Estimated by a model fitted to DFT

ML-predicted DFT-HSE06 gives a Mg dopant on a Si site paired with a Si antisite on the C site (MgSi–SiC) in 4H-SiC (P6₃mc, hexagonal) a binding energy (positive if they attract) (Mg_Si(+1) + Si_C(+1) → Mg_Si–Si_C(+2)) of 2.65 eV.
estimated DFT-HSE06 predicts that a Fe dopant on a Hf site paired with a Nb dopant on a Hf site (FeHf–NbHf) in ferroelectric orthorhombic HfO₂ has a binding energy (positive if they attract) (between neutral defects) of 2.75 eV.
ML-DFT-HSE06 predicts that an In dopant on a Zr site paired with a S dopant on an O site (InZr–SO) in m-ZrO₂ has a binding energy (positive if they attract) (In_Zr(-1) + S_O(+4) → In_Zr–S_O(+3)) of 1.55 eV.